Surrogate-model predictions

* o-HfO2 (Pca21), Cu interstitial beside Si at a Hf site: surrogate HSE06 fixed-charge binding energy (q = +3) 0.97 eV